According to ML-r2SCAN, H dissolved in Au at 850 K has a free energy of segregation to grain boundaries of -0.12 eV.
At the ML-r2SCAN level, Mg dissolved in Ni at 600 K shows a free energy of segregation to grain boundaries of -0.57 eV.
According to ML-r2SCAN, ScReAl (space group No. 1) has a plasma frequency of 1.96 eV.
At the ML-r2SCAN+rVV10 level, bilayer HfCl2 (remark: this method failed a lab check) shows a work of separation of 0.256 J/m².
According to ML-r2SCAN, the TaB₂/CdTe(001) interface has an interface energy of 1.26 J/m².
At the ML-r2SCAN level, crystalline Mo₃CrN₄ deposited on a-Al₂O₃ (remark: a learned potential made the glass) shows a unrelaxed work of separation of 1.56 J/m².
At the ML-r2SCAN with HSE06's shift level, a-Te₀.₅₉Ca₀.₁₉Sn₀.₁₆Hf₀.₀₆O₁.₈₁ (remark: a learned potential made the glass; this method failed a lab check) shows an estimated Tauc gap of 3.70 eV.
According to ML-r2SCAN, a (110) slab of YZr₃Pt₄Sn₃Sb (space group No. 82) has a surface energy of 1.71 J/m².
At the ML-HSE06 level, La7P3AuBr12Cl15 (space group P-1) shows an electronic permittivity of 3.50.
According to ML-r2SCAN, a (010) slab of Cs₃NaRu₂O₈ (space group No. 15) has an ionization potential of 3.90 eV.
At the ML-r2SCAN level, Ba2B5O9Cl (space group Pnn2) shows a hole mass of 8.5 m_e.
At the ML-r2SCAN+rVV10 level, CsPtHCl₆ (space group No. 1) (remark: without LO-TO splitting) shows a highest zone-center phonon frequency of 1507 cm⁻¹.
At the ML-r2SCAN+rVV10 level, amorphous Zr91La9 oxynitride with 8% N (remark: a learned potential made the glass) shows a Young's modulus of 134 GPa.
At the ML-r2SCAN level, Ni₃VZn₄ (space group No. 123) shows a shear modulus of 62 GPa.
According to ML-r2SCAN with HSE06 band edges, NbB on β-Ga2O3(-201) (remark: this method failed a lab check) has an electron barrier of -0.07 eV.
At the ML-HSE06 level, a (001) slab of Cd₂TeSe (space group No. 8) (from the bulk band edges) shows an ionization potential of 5.75 eV.
According to ML-r2SCAN, Ti₂NbSc (space group No. 216) has an estimated band gap of 0.00 eV.
At the ML-r2SCAN level, a (001) slab of Mg₂Be₈C₅ (space group No. 139) shows an ionization potential of 2.31 eV.
At the ML-r2SCAN+rVV10 level, Zr2As2Te (space group Pnma) shows a bulk modulus of 93 GPa.
At the ML-r2SCAN+rVV10 level, Zr₃P₂S₃ (space group No. 156) shows an estimated band gap of 0.00 eV.
According to ML-r2SCAN with HSE06's shift, amorphous La53Ti26Nb21 oxide (remark: a learned potential made the glass; this method failed a lab check) has an estimated Tauc gap of 4.59 eV.
At the ML-r2SCAN+rVV10 level, Pnma Sb2Se3(100) on I-42d CuInTe2(001), fit 2 (remark: this method failed a lab check) shows a work of separation of 0.24 J/m².
At the ML-r2SCAN level, Cs₃Li₂F₅ (space group No. 5) shows a hole mass of 11.0 m_e.
At the ML-r2SCAN level, a (100) slab of InAl₃Sb₄ (space group No. 215) (from the bulk band edges) shows an ionization potential of 4.99 eV.
According to ML-r2SCAN+rVV10, the Bi(0001)/BaO-ended BaSnO₃(001) interface (remark: this method failed a lab check) has a work of separation of 0.36 J/m².
According to ML-HSE06, interstitial Ca in CaLaAl3O7 (space group P21) (remark: further charges may be stable) has a transition level above valence band (+1/0) of 5.73 eV.
According to ML-r2SCAN+U, ScCuW2O12F4 (space group C2/c) has a hole mass of 5.6 m_e.
At the ML-r2SCAN+rVV10 level, a-Ge₅Se₉₂Si₃ (remark: a learned potential made the glass) shows a Young's modulus of 11.6 GPa.
According to ML-r2SCAN, the (100) surface of Li2CaTe2O8 (space group C2/c) has an ionization potential of 6.40 eV.
According to ML-r2SCAN+rVV10, GeBiSe₄ (space group No. 15) has a formation energy of -0.24 eV per atom.
At the ML-HSE06 level, AgTaSe₂ (space group No. 166) shows an estimated band gap of 0.00 eV.
At the ML-r2SCAN+rVV10 with HSE06 band edges level, B1 ThSe(100) on tetragonal InGaAs₂(112) [zincblende (110)] (remark: this method failed a lab check) shows an electron barrier of 0.08 eV.